# Properties predicted by machine learning for materials that may not exist

Crystal & Functional & Remark & Work of separation [J/m²] \\
\hline
orthorhombic K2PtS2(011) covered by hexagonal NbN(10-10) & ML-r2SCAN+rVV10 & this method failed a lab check & 0.57 \\
R-3c AlF3(01-12) on R-3 CaPdF6(11-20) & ML-r2SCAN+rVV10 & this method failed a lab check & 1.00 \\
cubic BaF2(110) covered by cubic Ca3SnO(100), coincidence cell 2 & ML-r2SCAN+rVV10 & this method failed a lab check & 0.81 \\
tetragonal AlInP2(001) [zincblende (100)] covered by cubic LiGa(111) & ML-r2SCAN+rVV10 & this method failed a lab check & 1.21 \\
rhombohedral RbTmO2(0001) covered by orthorhombic NiSi(111) & ML-r2SCAN+rVV10 & this method failed a lab check & 0.47 \\
I41/amd TiO2(101) on R-3m CdCl2(0001), fit 2 & ML-r2SCAN+rVV10 & this method failed a lab check & 0.23 \\
cubic ZnCr2O4(111) covered by hexagonal LiPd(10-10) & ML-r2SCAN+rVV10 & this method failed a lab check & 2.26 \\
orthorhombic YSi(111) covered by orthorhombic TiGe2(010) & ML-r2SCAN+rVV10 & this method failed a lab check & 2.07 \\
tetragonal YVO4(100) covered by orthorhombic HfGe2(010) & ML-r2SCAN+rVV10 & this method failed a lab check & 1.54 \\
cubic ScPtSb(110) covered by hexagonal YSi2(10-10) & ML-r2SCAN+rVV10 & this method failed a lab check & 1.78 \\
I4/mcm Hf2Si(101) on I-42d ZnSnAs2(110) & ML-r2SCAN+rVV10 & this method failed a lab check & 2.23 \\
orthorhombic GeF2(101) covered by cubic Li(110) & ML-r2SCAN+rVV10 & this method failed a lab check & 1.90 \\
hexagonal Ru(10-10) covered by tetragonal PbTiO3(100) & ML-r2SCAN+rVV10 & this method failed a lab check & 2.28 \\
orthorhombic NiSi(111) covered by cubic Al(100) & ML-r2SCAN+rVV10 & this method failed a lab check & 2.99 \\
P-31m SrSb2O6(11-20) on P212121 BaGeO3(001) & ML-r2SCAN+rVV10 & this method failed a lab check & 1.16 \\
C2/m TaTe2(20-1) on P4/mmm MnIr(112) & ML-r2SCAN+rVV10 & this method failed a lab check & 1.66 \\
orthorhombic PbZrO3(100) covered by cubic SrTl(110) & ML-r2SCAN+rVV10 & this method failed a lab check & 1.17 \\
TaN(10-11) (P-6m2) covered by monoclinic InNbO4(010) & ML-r2SCAN+rVV10 & this method failed a lab check & 3.62 \\
P63/mmc WS2(0001) on P-4m2 CdZnTe2(001) [zincblende (100)] & ML-r2SCAN+rVV10 & this method failed a lab check & 0.27 \\
P-4m2 AlInAs2(001) [zincblende (100)] on Pnma CaTiO3(010), fit 3 & ML-r2SCAN+rVV10 & this method failed a lab check & 0.96 \\
Fm-3m Au(100) on Pmmn Cu3Sn(001) & ML-r2SCAN+rVV10 & this method failed a lab check & 2.33 \\
orthorhombic Pd3Te2(010) covered by monoclinic As2Te3(201) & ML-r2SCAN+rVV10 & this method failed a lab check & 0.85 \\
rhombohedral Te4O9(0001) covered by monoclinic Ni3Sn4(20-1) & ML-r2SCAN+rVV10 & this method failed a lab check & 0.69 \\
tetragonal Ba3SiO5(001) covered by hexagonal Mg(10-11) & ML-r2SCAN+rVV10 & this method failed a lab check & 0.85 \\
tetragonal AgAlS2(110) covered by hexagonal Be(0001) & ML-r2SCAN+rVV10 & this method failed a lab check & 0.93 \\
rhombohedral CdCN2(11-20) covered by cubic CaF2(111) & ML-r2SCAN+rVV10 & this method failed a lab check & 0.51 \\
cubic Cu3NbSe4(110) covered by cubic CaS(100) & ML-r2SCAN+rVV10 & this method failed a lab check & 0.72 \\
cubic RuSi(100) covered by tetragonal In(101) & ML-r2SCAN+rVV10 & this method failed a lab check & 2.30 \\
cubic CaF2(110) covered by tetragonal Bi2O2Te(103), coincidence cell 2 & ML-r2SCAN+rVV10 & this method failed a lab check & 0.51 \\
tetragonal Cu2S(101) covered by tetragonal KGa3(110) & ML-r2SCAN+rVV10 & this method failed a lab check & 1.21 \\
tetragonal BaTe2(100) covered by hexagonal Pt2B(0001) & ML-r2SCAN+rVV10 & this method failed a lab check & 1.75 \\
cubic TmTl(111) covered by hexagonal HfB2(0001) & ML-r2SCAN+rVV10 & this method failed a lab check & 3.88 \\